Surrogate-model predictions

| Crystal | Theory | Remark | W_sep [J m⁻²] |
|---|---|---|---|
| Pnma Co2Si(001) on Fm-3m Al(111) | ML-estimated r²SCAN+rVV10 | - | 3.7 |
| tetragonal Nb₅Si₃(110)/L12 ThRh₃(110) interface | ML-estimated r²SCAN+rVV10 | - | 5 |
| P21/m TaSe3(001) on Pm-3m ScPt(110) | ML-estimated r²SCAN+rVV10 | - | 1.6 |
| MgCu2-type ZrW₂(110)/cubic InSb(110) interface | ML-estimated r²SCAN+rVV10 | this method failed a lab check: work of separation | 2.8 |
| MgCu2-type HfMo₂(110)/tetragonal Sn(101) interface | ML-estimated r²SCAN+rVV10 | - | 3.4 |
| C49 ZrSi₂(021)/MgCu2-type YNi₂(100) interface | ML-estimated r²SCAN+rVV10 | - | 3.4 |
| Au(001) on a fluorite-structured NiSi₂(110) substrate | ML-estimated r²SCAN+rVV10 | this method has passed no lab check, and failed one on pairs that react | 2.5 |
| cubic ZrB₁₂(110)/α-CaF₂(110) interface | ML-estimated r²SCAN+rVV10 | this method failed a lab check: work of separation | 1.2 |
| D03-ordered Fe₃Al(100)/rhombohedral Y₂C(101̄4) interface | ML-estimated r²SCAN+rVV10 | - | 2.6 |
| orthorhombic ScGe(010)/rhombohedral As(0001) interface | ML-estimated r²SCAN+rVV10 | - | 1.1 |
| body-centered cubic Nb(100)/A15 W(100) interface | ML-estimated r²SCAN+rVV10 | - | 5.5 |
| tetragonal V₃B₂(110)/cubic NiAl(110) interface | ML-estimated r²SCAN+rVV10 | - | 5.1 |